Estimates for ideal, clean interfaces

crystal & method & remark & interfacial work of separation [J m⁻²] \\
\hline
Pm-3n Mo3Si(100) on Fm-3m Au(111) & ML-r2SCAN+rVV10 & - & 3.1 \\
TiIr3(100) on top of tetragonal ZrO2(100) & ML-r2SCAN+rVV10 & this method failed a lab check: work of separation & 2.2 \\
Ca2Pt3O8(0001) on top of MgPSe3(0001) & ML-r2SCAN+rVV10 & - & 0.4 \\
LaPb3(110) on top of bcc W(100) & ML-r2SCAN+rVV10 & - & 2.8 \\
Co2MnSi(110) on top of Bi(0001) & ML-r2SCAN+rVV10 & - & 1.3 \\
Im-3m Mo(100) on P-421c Pd4S(001) & ML-r2SCAN+rVV10 & - & 4.8 \\
Nb3B4(001) on top of MgCu2(100) & ML-r2SCAN+rVV10 & - & 3.4 \\
Rh2O3(001) on top of CaGeN2(001) & ML-r2SCAN+rVV10 & - & 2.7 \\
AlInN2(010) [wurtzite (10-10)] on top of Rb2P3(111) & ML-r2SCAN+rVV10 & - & 0.7 \\
Cu(111)/fluorite-structured CeO2(110) stack & ML-r2SCAN+rVV10 & this method failed a lab check: a work of adhesion's change between two substrates & 1.2 \\
Fd-3m LiZn(100) on Im-3m Nb(100) & ML-r2SCAN+rVV10 & - & 2.4 \\
PtGe(001) on top of NbFeSb(100) & ML-r2SCAN+rVV10 & this method failed a lab check: work of separation & 2.6 \\
P4/mbm Nb3Si2(111) on I4/mmm In(101) & ML-r2SCAN+rVV10 & - & 2.6 \\
Imma Zn2SnO4(011) [spinel (111)] on 6H SiC(0001)B & ML-r2SCAN+rVV10 & - & 3.7 \\
FeF2(101) on top of BaSiO3(001) & ML-r2SCAN+rVV10 & - & 1 \\
BaAg2(112) on top of NdZn(110) & ML-r2SCAN+rVV10 & - & 1.5 \\